ML-r²SCAN+U predicts that NaBaMoF6 in P-31c has an in-plane electron effective mass m*_ab of 0.61 m₀.

ML-r2SCAN meta-GGA predicts that Li2Mg5S6 in P42/nmc has an in-plane electron effective mass m*_ab of 0.36 m₀.

ML-r2SCAN meta-GGA gives Ac2NiO4 in I4/mmm an in-plane electron effective mass m*_ab of 0.45 m₀.

ML-r2SCAN meta-GGA predicts that Cs2Na2CeY3Te4S4 in R-3m has an in-plane electron effective mass m*_ab of 0.83 m₀.

ML-r2SCAN meta-GGA predicts that CdRuV2O8 in P-3 has an in-plane electron effective mass m*_ab of 6.8 m₀.

ML-r2SCAN meta-GGA gives RbCoSnF6 in P312 an in-plane electron effective mass m*_ab of 21.8 m₀.

ML-r2SCAN meta-GGA gives Mg3Ti2O7 in I4/mmm an in-plane electron effective mass m*_ab of 0.51 m₀.

ML-r²SCAN+rVV10 gives Tl2MgMoSe4 in I-42m an in-plane electron effective mass m*_ab of 1.13 m₀.